These calculated values have been blurred a little, so none is exact

| compound | space group | system | functional | remark | result |
|---|---|---|---|---|---|
| InGaAs2 | P-4m2 | Ti_i carrying total charge +2, ordered zinc-blende, unpaired electrons: 2 | approximate r2SCAN | - | diffusion barrier (within the (0 0 1) plane) 0.83 eV |
| anatase TiO2 | - | Ru on interstitial sites with charge +4, unpaired electrons: 2 | approximate HSE06 | - | migration barrier (in all three dimensions) 1.88 eV |
| GaN | - | W atom at an interstitial site [+3], wurtzite, unpaired electrons: 1 | approximate r2SCAN | - | long-range migration barrier (within the (0 0 1) plane) 1.51 eV |
| NiSi | - | vacancy-mediated P_Si (V_Si partner), orthorhombic | approximate r2SCAN | - | kinetic barrier to long-range diffusion (at least along [0 1 0]) 1.56 eV |
| AlN | P63mc | Hf_Al + V_Al complex, q = -2, wurtzite | approximate r2SCAN | - | migration barrier (in all three dimensions) 2.86 eV |
| Sc2O3 | Ia-3 | +4 state of Zr on interstitial sites, bixbyite | approximate HSE06 | - | hopping barrier for long-range diffusion (in all three dimensions) 2.77 eV |
| rhombohedral LiTaO3 | - | C interstitial, q = +4 | approximate HSE06 | In r2SCAN a form with the displaced host atom further from the guest, or the host further rearranged, lies up to 0.2 eV below the lowest compact form | kinetic barrier to long-range diffusion (in all three dimensions) 1.29 eV |
| InGaZnO4 | - | Br interstitial in charge state +1, ordered crystalline | approximate r2SCAN | - | hopping barrier for long-range diffusion (along [0 1 0]) 1.33 eV |
| bixbyite Y2O3 | - | N_O–V_O pair carrying total charge -1 | approximate r2SCAN | At the highest saddle the closed shell isn't the lowest electronic state | long-range migration barrier (in all three dimensions) 2.52 eV |
| β-Ga2O3 | - | 0 state of diffusing Pd interstitials | approximate r2SCAN | - | activation energy for migration (along [0 1 0]) 0.78 eV |
| SiC | F-43m | S migration by the vacancy mechanism, 3C, on Si's site, paired with a vacancy of Si, charge +1, unpaired electrons: 1 | approximate r2SCAN | - | migration barrier (in all three dimensions) 5.37 eV |
| orthorhombic YF3 | - | Li on interstitial sites [+1] | approximate HSE06 | - | migration energy (along [0 1 0]) 1.11 eV |
| Al2O3 | C2/m | interstitial Na diffusion, θ-phase, charge +1 | approximate r2SCAN | - | migration barrier (along [0 1 0]) 0.34 eV |
| ZnO | - | mobile interstitial Mg with charge +2, wurtzite | approximate r2SCAN | - | hopping barrier for long-range diffusion (within the (0 0 1) plane) 0.65 eV |
| fluorite CaF2 | - | 0 state of diffusing O interstitials | approximate HSE06 | - | migration barrier (in all three dimensions) 0.75 eV |
| rock-salt MgO | - | Cl interstitial [+1] | approximate r2SCAN | - | energy barrier for diffusion (excluding formation) (in all three dimensions) 1.92 eV |
| Ta | Im-3m | Ge on Ta moving with a neighbouring V_Ta, bcc | approximate r2SCAN | - | migration barrier (in all three dimensions) 0.82 eV |
| TiN | - | Ti-site Pd with an adjacent Ti vacancy, rock-salt | approximate r2SCAN | - | migration barrier (in all three dimensions) 3.18 eV |
| ZnSe | F-43m | manganese migration by the interstitial mechanism, zinc-blende, charge +2, unpaired electrons: 5 | approximate HSE06 | - | long-range migration barrier (in all three dimensions) 0.75 eV |
| SiGe | - | Ar interstitial, q = 0, ordered zinc-blende | approximate r2SCAN | - | migration barrier (in all three dimensions) 1.7 eV |
| La2O3 | - | F_O–V_O pair [+1], hexagonal | approximate HSE06 | At the highest saddle the closed shell isn't the lowest electronic state; In r2SCAN a state with 2 unpaired electrons is lower at the lowest form or the saddle, and no path was calculated in it | migration barrier (within the (0 0 1) plane) 2.29 eV |
| Ge | Fd-3m | vacancy-assisted C on Ge sites (with V_Ge) in charge state 0, diamond-cubic | approximate HSE06 | The final single points moved r2SCAN's barrier by -0.16 eV, so it depends on the k-points, or on which electronic state a run finds; At the lowest form or the saddle a carrier is only weakly bound, and spreads over much of the supercell | migration barrier (in all three dimensions) 1.82 eV |
| zinc-blende GaSb | - | Ca on Ga moving with a neighbouring V_Ga in charge state -4 | approximate r2SCAN | The guest and the vacancy have formal charges of one sign, so they may repel, and be kept together only by the definition | migration barrier (in all three dimensions) 1.78 eV |
| zinc-blende AlAs | - | Ge_int(0) | approximate HSE06 | - | long-range migration barrier (in all three dimensions) 0.53 eV |